Estimated by a model fitted to DFT

At the estimated HSE level, a defect pair of yttrium on the molybdenum site and hafnium on the molybdenum site (Y_{Mo}–Hf_{Mo}) in 2H-molybdenum disulphide (P6_3/mmc) (remark: shallow levels aren't counted) shows a (2-/3-) level relative to the valence band maximum of 1.15 eV.

At the estimated HSE level, Mg on Al's site next to interstitial K in alpha-Al2O3 (R-3c) (remark: shallow levels aren't counted) shows a (2+/1+) level relative to the valence band maximum of 0.14 eV.

According to ML-estimated HSE, a defect pair of tin on the hafnium site and molybdenum on the hafnium site (Sn_{Hf}–Mo_{Hf}) in m-hafnia (remark: shallow levels aren't counted) has a (1+/0) level relative to the valence band maximum of 3.28 eV.

At the ML-estimated HSE level, Cl on O's site next to interstitial F in bixbyite In2O3 (Ia-3) (remark: shallow levels aren't counted) shows a (1+/0) level relative to the valence band maximum of 0.5 eV.

According to estimated HSE, a defect pair of the potassium interstitial and zinc on the carbon site (K_{i}–Zn_{C}) in 4H-silicon carbide (P6_3mc) (remark: shallow levels aren't counted) has a (1+/0) level relative to the valence band maximum of 0.83 eV.

According to estimated HSE, In on C's site next to O on C's site in C (Fd-3m) (remark: shallow levels aren't counted) has a (0/1-) level relative to the valence band maximum of 2.77 eV.

At the surrogate HSE level, Ga on Sb's site next to W on Ga's site in zinc-blende GaSb (F-43m) (remark: shallow levels aren't counted) shows a (0/1-) level relative to the valence band maximum of 0.12 eV.

At the ML-predicted HSE level, interstitial H next to interstitial Na in α-quartz SiO2 (P3221) (remark: shallow levels aren't counted) shows a (2+/0) level relative to the valence band maximum of 3.68 eV.

According to estimated HSE, a defect pair of a gallium vacancy and sodium on the indium site (V_{Ga}–Na_{In}) in monoclinic IGZO (InGaZnO4) (P2/m) (ordered alloy structure) (remark: shallow levels aren't counted) has a (4-/5-) level relative to the valence band maximum of 2.53 eV.

According to ML-predicted HSE, a defect pair of a silicon vacancy and titanium on the silicon site (V_{Si}–Ti_{Si}) in sinoite (disilicon dinitride oxide) (remark: shallow levels aren't counted) has a (1+/0) level relative to the valence band maximum of 1.09 eV.

According to ML-estimated HSE, a defect pair of the lithium interstitial and substitutional tellurium (Li_{i}–Te_{Ge}) in diamond-cubic germanium (Fd-3m) (remark: shallow levels aren't counted) has a (3+/1+) level relative to the valence band maximum of 0.44 eV.

At the estimated HSE level, a defect pair of the manganese interstitial and substitutional carbon (Mn_{i}–C_{Si}) in silicon-I (remark: shallow levels aren't counted) shows a (2+/1+) level relative to the valence band maximum of 0.25 eV.